{"formula": "Ba2Nb2O7", "sg": "C2/m, No. 12", "case": "Tm_Ba center", "xc": "an ML model of the study of a defect (r2SCAN, against HSE06's band edges, with one trapped carrier's self-interaction removed)", "remark": "further charges may be stable", "defect formation energy for a midgap Fermi level, minimized over the allowed atomic chemical potentials [eV]": -0.2}
{"formula": "Nb2PtAu", "sg": "I4/mmm, No. 139", "xc": "ML-r2SCAN", "unscreened plasma frequency [eV]": 6.1}